Estimates, from a fitted model

# ML-estimated energy of formation [eV/at.]; ML-estimated modulus of rigidity [GPa]; ML-estimated volume per atom [Å³]; ML-estimated compression modulus [GPa]; ML-estimated melting point [K]
tungsten chloride WCl4 -0.9 10.5 24.2 19 610
LiBr0.15Cl0.85 -2.1 20.1 17.86 33 840
Ba3 H3 O1 -1.2 15.7 22.1 28 1075
Ag2 Ba2 O11 Si4 -2.8 30.6 14.94 70 1399
Ag-Na compound Ag3Na -0.04 19.8 19.30 61 928
niobium silicide NbSi3 -0.45 140 14.59 170 1965
Nb-Al-Cu compound NbAl1.8Cu0.2 -0.41 91 15.94 140 1747
chromium carbide Cr4C -0.10 124 10.40 140 1666
Gd-Co-Ir compound GdCo4Ir -0.22 68 14.54 160 1800
Sc-Tl compound ScTl -0.43 24.5 22.7 68 1530
Al3 Br1 O4 -3.1 69 12.46 120 1885
Br1 Cl2 Cs1 -1.3 4.35 34.7 9 446
silver magnesium molybdenum oxide Ag12MgMoO10 -0.71 18.4 14.80 80 1021
Zr4S5 -1.8 54 19.32 100 1982
Cu2 Ga3 H1 O32 P10 -2.2 33.2 11.92 48 1061
Ca-Al-Fe-Hg compound CaAl10Fe4Hg -0.29 65 15.69 100 1387